Cd2FeV2O8(OH) (P21/m) / ML-r2SCAN+U shifted to the HSE06 gap / V-number 18.6